Calculated results with some random noise added

4H-SiC, vacancy of C next to a vacancy of C by approximate HSE06 → transition level above valence band (0/-1) 2.14 eV
monoclinic HfO2, nearest-neighbour pair of a vacancy on the O sublattice and an empty Hf lattice site by approximate HSE06 (remark: the host may rearrange around v_Hf–v_O(+1); the host may rearrange around v_Hf–v_O(0)) → E(+1/0) − E_VBM 1.32 eV